Estimates from a network trained on simulations for possibly hypothetical materials (not calculations)

Task: estimate the ML model of a learned potential result for a-La0.46Si0.37Al0.17Ox.
Answer: ρ 4.49 g/cm3

Q: What does an ML model of a learned potential give for a-As0.72Sb0.2Ga0.08?
A: The ρ is 5.11 g/cm3.

Task: estimate the ML model of a learned potential result for a-Se0.79Si0.14As0.07.
Answer: ρ 3.68 g/cm3

Q: What does an ML model of a learned potential give for a-Te0.5Se0.28Sb0.22?
A: The ρ is 5.63 g/cm3.

Task: estimate the ML model of a learned potential result for a-Se0.53Ga0.28Si0.14Ge0.05.
Answer: ρ 4.21 g/cm3

Task: estimate the ML model of a learned potential result for a-Si0.31Se0.23Te0.22As0.19Ge0.05.
Answer: ρ 3.96 g/cm3

Task: estimate the ML model of a learned potential result for a-Ga0.51As0.49.
Answer: ρ 4.80 g/cm3

Task: estimate the ML model of a learned potential result for a-Se0.47Sb0.28Te0.19Ge0.06.
Answer: ρ 5.15 g/cm3

Q: What does an ML model of a learned potential give for amorphous Si63La28Mg9 oxide?
A: The ρ is 3.59 g/cm3.

Task: estimate the ML model of a learned potential result for a-Al0.5La0.38Si0.07Ti0.05Ox.
Answer: ρ 4.40 g/cm3

Task: estimate the ML model of a learned potential result for amorphous silicon magnesium hafnium oxynitride (Si0.77Mg0.16Hf0.07O0.939N0.601).
Answer: ρ 3.12 g/cm3

Q: What does an ML model of a learned potential give for a-Te0.85Si0.13Ga0.02?
A: The ρ is 5.20 g/cm3.

Q: What does an ML model of a learned potential give for amorphous Ge42Mg16Sb5Se37?
A: The ρ is 4.50 g/cm3.

Task: estimate the ML model of a learned potential result for a-Te0.69Si0.16Ga0.15.
Answer: ρ 4.78 g/cm3

Task: estimate the ML model of a learned potential result for amorphous silicon strontium oxynitride (Si0.53Sr0.47O0.765N0.51).
Answer: ρ 3.70 g/cm3

Q: What does an ML model of a learned potential give for a-Te0.67Ga0.18S0.15?
A: The ρ is 5.20 g/cm3.

Q: What does an ML model of a learned potential give for a-S0.69Ge0.22Ga0.06Se0.03?
A: The ρ is 2.52 g/cm3.

Q: What does an ML model of a learned potential give for amorphous silicon aluminum oxynitride (Si0.87Al0.13O1.008N0.618)?
A: The ρ is 2.65 g/cm3.

Q: What does an ML model of a learned potential give for a-Ga0.32Si0.31S0.29Se0.08?
A: The ρ is 3.50 g/cm3.

Task: estimate the ML model of a learned potential result for amorphous aluminum silicon oxynitride (Al0.7Si0.3O1.12N0.354).
Answer: ρ 2.85 g/cm3

Task: estimate the ML model of a learned potential result for a-Se0.57Sb0.27Si0.09Ge0.07.
Answer: ρ 4.58 g/cm3

Q: What does an ML model of a learned potential give for a-Si0.51Al0.31Hf0.18Ox?
A: The ρ is 3.20 g/cm3.

Task: estimate the ML model of a learned potential result for a-S0.47Sb0.45Ge0.05Si0.03.
Answer: ρ 4.25 g/cm3

Q: What does an ML model of a learned potential give for amorphous Ge53Ga9Se38?
A: The ρ is 4.76 g/cm3.

Task: estimate the ML model of a learned potential result for a-Se0.83S0.13As0.04.
Answer: ρ 3.83 g/cm3

Q: What does an ML model of a learned potential give for amorphous Ta52As48 oxide?
A: The ρ is 5.20 g/cm3.

Task: estimate the ML model of a learned potential result for amorphous silicon lanthanum aluminum oxynitride (Si0.65La0.18Al0.17O1.564N0.174).
Answer: ρ 3.24 g/cm3

Q: What does an ML model of a learned potential give for amorphous Si67La22Y11 oxide?
A: The ρ is 3.52 g/cm3.

Q: What does an ML model of a learned potential give for amorphous aluminum tantalum oxynitride (Al0.59Ta0.41O0.975N0.623)?
A: The ρ is 5.60 g/cm3.

Task: estimate the ML model of a learned potential result for amorphous silicon scandium magnesium aluminum oxynitride (Si0.69Sc0.12Mg0.09Al0.1O1.243N0.371).
Answer: ρ 2.71 g/cm3

Task: estimate the ML model of a learned potential result for a-Se0.5Ge0.23Sb0.2Si0.07.
Answer: ρ 4.63 g/cm3

Q: What does an ML model of a learned potential give for a-Al0.43Mg0.34Ta0.23Ox?
A: The ρ is 4.63 g/cm3.